At the ML-r²SCAN level, Gd3CuAlS7 in P-1 (at 300 K) shows an isotopically pure lattice thermal conductivity of 1.3 W/(m K).

At the ML-r²SCAN+rVV10 with HSE06 band edges level, Mg incorporated on the Ga sublattice (Mg<sub>Ga</sub>) in ordered Ga<sub>0.5</sub>Al<sub>0.5</sub>Sb in R3m (remark: further charges may be stable) shows a transition level above valence band (0/-1) of 0.0 eV.

According to ML-r²SCAN, the (10-1) face of ZrGe<sub>3</sub>Si<sub>8</sub>N<sub>16</sub> in Pm has a surface energy of 2.1 J/m2.

According to ML-r²SCAN, amorphous 56.2TeO<sub>2</sub>-29.2TiO<sub>2</sub>-10.4GeO<sub>2</sub>-4.2Al<sub>2</sub>O<sub>3</sub> (mol%) (remark: a learned potential made the glass) has a static dielectric constant of 19.

At the ML-r²SCAN level, the a-SiO<sub>2</sub>/Al<sub>3</sub>Ba interface (remark: a learned potential made the glass; this method failed a lab check) shows an effective work function of 2.9 eV.

At the ML-r²SCAN+rVV10 level, Ca<sub>2</sub>Sb<sub>7</sub>Te<sub>8</sub>As<sub>3</sub>S<sub>3</sub> in C2/m (remark: without LO-TO splitting) shows a highest zone-center phonon of 305 cm-1.

According to ML-r²SCAN, TaV2Ir5Mn2 in P-31m has a predicted band gap of 0.0 eV.

At the ML-RPBE level, the (01-12) surface of Mg2AgB2 in R-3m shows an adsorption energy of CO by RPBE of -0.7 eV.

At the ML model of the study of adsorption in HSE06 (starting from r²SCAN's structures) level, the (110) face of Ir<sub>5</sub>Zr<sub>2</sub>Si<sub>3</sub> in Cmc2<sub>1</sub> shows an adsorption energy of CO by HSE06 of -2.2 eV.

At the ML-r²SCAN level, a neutral O vacancy (V<sub>O</sub>) in LiSbTe<sub>3</sub>O<sub>12</sub> in P2 (O-rich) shows a formation energy of 1.8 eV.

At the ML-r²SCAN level, the germanium–manganese anti-site defect pair in NiMnGe in Pnma (charge: 0) shows an energy to exchange two nearby atoms of 1.9 eV.

According to ML-r²SCAN, the (011) surface of Ba2SrLa6O12 in P-1 (from the bulk band edges) has an ionization potential of 4.3 eV.

At the ML-r²SCAN level, ScCoAc<sub>3</sub>S<sub>7</sub> in P6<sub>3</sub> shows a mean linear thermal expansion at 300 K of 12 ppm/K.

According to ML-r²SCAN+U, KMnF3 in I4/mcm has a formation energy of -3.1 eV/atom.

At the ML-r²SCAN+rVV10 level, a tetragonal HfSiS(001)/cubic zinc sulfide (110) junction, fit 2 (remark: this method failed a lab check) shows a work of separation of 0.2 J/m².

At the ML-r²SCAN+rVV10 level, thallium(0001) on a Mg-terminated magnesium diboride (0001) (aluminium diboride structure) substrate (remark: this method failed a lab check) shows a work of separation of 1.3 J/m².

According to ML-r²SCAN+rVV10, Cs2PtBr6 in Fm-3m has an electron effective mass of 0.6 m_e.

According to ML-r²SCAN, the (102) surface of ZnSnP2 in P-4m2 (from the bulk band edges) has an ionization potential of 5.3 eV.

According to ML-r²SCAN+rVV10, a neutral Si vacancy (V<sub>Si</sub>) in Sr<sub>3</sub>SiI<sub>2</sub> in Fddd (Si-rich) has a formation energy of 2.1 eV.

At the ML-r²SCAN level, HfBeGe<sub>2</sub>O<sub>7</sub> in C2 shows a predicted band gap of 4.7 eV.

At the ML-r²SCAN with HSE06 band edges level, ScGa on top of AlGaN<sub>2</sub>(000-1) (remark: this method failed a lab check) shows an electron barrier of 1.7 eV.

At the ML-r²SCAN level, the (20-1) face of TiCs<sub>2</sub>Se<sub>4</sub> in C2/m shows an ionization potential of 4.2 eV.

At the ML-r²SCAN level, amorphous 77.3SiO<sub>2</sub>-17.8Na<sub>2</sub>O-4.9B<sub>2</sub>O<sub>3</sub> (mol%) (remark: a learned potential made the glass) shows a static dielectric constant of 5.1.

At the ML-r²SCAN+rVV10 level, a cubic strontium fluoride (110)/cubic zinc sulfide (110) junction (remark: this method failed a lab check) shows a work of separation of 0.8 J/m².

At the ML-r²SCAN+rVV10 with HSE06 band edges level, antimony(0001) on a Zr-terminated strontium zirconate (010) (orthorhombic perovskite structure) substrate shows an electron barrier of 2.9 eV.

At the ML-r²SCAN+rVV10 level, the (010) face of GaZnAgTe<sub>3</sub> in Cc shows an ionization potential of 5.3 eV.

According to ML-HSE06, a Li interstitial (Li<sub>i</sub>) in MgLiPO<sub>4</sub> in Cmcm (remark: further charges may be stable) has a transition level above valence band (+1/0) of 6.9 eV.

According to an ML model of a dielectric-dependent hybrid + spin-orbit coupling, the β-Al<sub>1.5</sub>Ga<sub>0.5</sub>O<sub>3</sub>/β-Ga<sub>2</sub>O<sub>3</sub> heterojunction grown on β-Al<sub>1.5</sub>Ga<sub>0.5</sub>O<sub>3</sub>(−201) (remark: this method failed a lab check) has an electron barrier from the first layer into the second of -1.3 eV.

According to ML-r²SCAN, Pb3W on amorphous HfO2 (remark: a learned potential made the glass) has a unrelaxed work of separation of 0.3 J/m².

At the ML-r²SCAN level, HfSiSnO6 in P42nm (remark: without LO-TO splitting) shows a highest zone-center phonon of 835 cm-1.

At the ML-r²SCAN level, the (101) surface of CaMgO2 in Pnma shows a surface energy of 1.2 J/m2.

According to ML-r²SCAN+U, Cr<sub>2</sub>CaGeO<sub>6</sub> in R3 has an electron effective mass of 2.6 m_e.